ML-r2SCAN gives amorphous Sn49Zn23Sb14La14 oxide (remark: a learned potential made the glass) a static dielectric constant of 15.8. ML-r2SCAN predicts that Li2Sr3Si2 (Pbcm) has a hole mass of 0.99 m_e. ML-r²SCAN+rVV10 with HSE06 band edges gives sillenite Bi12GeO20(110) on cubic AlP(100), coincidence cell 2 a valence offset (film less substrate) of -1.21 eV. ML-HSE06+D3 gives K2MgHf2Te6 (C2/m) a predicted band gap of 1.25 eV. an ML model of a dielectric-dependent hybrid + SOC predicts that the BaSnO3/LaScO3 heterojunction, strained to SrTiO3 (001) (remark: this method failed a lab check) has a hole barrier from the first layer into the second of -0.78 eV. ML-r²SCAN+rVV10 predicts that YAgSnTeO2 (Cmcm) has a mean electron effective mass of 0.50 electron masses. ML-r²SCAN with hybrid band edges predicts that amorphous Lu0.9Zr0.1O0.94N0.4 on 4H-SiC (remark: a learned potential made the glass; this method failed a lab check) has an electron barrier of -0.27 eV. ML-r2SCAN predicts that Fe and Ga on each other's sites in Fe5Ga2B2 (Cmmm) (charge: 0) has an energy to exchange two nearby atoms of 1.18 eV. ML-r²SCAN+rVV10 predicts that Bi0.51La0.25Sb0.24 glass (remark: a learned potential made the glass) has a Young's modulus of 37.7 GPa. ML-r2SCAN gives an isolated Ga impurity in fcc Sn a heat of solution from its element of 0.36 eV. ML-r2SCAN predicts that the CdZnTe2(001)–Cr interface has an interface energy of 1.84 J/m². ML-r2SCAN gives Y3InN (Cmcm) a plasma frequency of 2.67 eV. ML-HSE06 gives Cs2ThBr6 (Fm-3m) a predicted band gap of 5.28 eV. ML-r²SCAN+D3 gives amorphous Ge0.33Sb0.26S0.41 (remark: a learned potential made the glass) a formation energy of -0.10 eV/atom. ML-r²SCAN+U and HSE06 gives MgNiP2O7 (P21/c) a static dielectric constant of 6.52. ML-r²SCAN+U+rVV10 predicts that RbPbTiCl6 (P1) has a mean electron effective mass of 12.1 electron masses. ML-r²SCAN with hybrid band edges predicts that Al0.5Zn0.5O0.91N0.23 in contact with GaN (remark: a learned potential made the glass; this method failed a lab check) has an electron barrier of 0.78 eV. ML-r²SCAN+rVV10 predicts that Zn4CdSe5 (P3m1) has a predicted band gap of 1.36 eV. ML-r²SCAN, averaged at 300 K, over all directions predicts that ZrSn2IrO8 (R-3) has a mean hole mass of 3.9 mₑ. ML-r2SCAN predicts that NaBO2 (I-42d) has a static dielectric constant of 7.8. an ML model of a learned potential gives amorphous Sb23Si16Te61 a density of 5.13 g/cm³. ML-HSE06 gives Sn14H9K2NO (P21) a predicted band gap of 1.13 eV. ML-r²SCAN+rVV10 with HSE06 band edges predicts that scheelite-type SrZnF4(112) on cubic Cu3TaSe4(110) has a valence offset (film less substrate) of -4.66 eV. ML-r2SCAN predicts that a neutral N vacancy in Pa3AsN4 (P4/mmm) (N-rich) has a formation energy of 2.79 eV.